Estimated by a model fitted to DFT

crystal & space group & case & functional & result \\
\hline
monoclinic ZrO2 & P21/c & nearest-neighbour configuration of substitutional N on the O site and a single In atom replacing Zr & surrogate HSE06 & stabilization energy of the pair in In_Zr(+1) + N_O(+5) → In_Zr–N_O(+6) 1.26 eV \\
anatase TiO2 & - & nearest-neighbor pair of substitutional Te on the O sublattice and a Na atom occupying a Ti site & surrogate HSE06 & charge-conserving binding energy for Na_Ti(-3) + Te_O(0) → Na_Ti–Te_O(-3) 0.46 eV \\
zinc-blende InP & - & silicon in place of one phosphorus atom paired with a copper interstitial & ML-estimated HSE06 & pair binding energy for a Fermi level at the valence band's top 0.54 eV \\
bulk 2H-MoS2 & - & nearest-neighbour configuration of Re at a site normally held by Mo and Ni at an interstitial site & estimated HSE06 & complex binding energy for total charge +1 -0.04 eV \\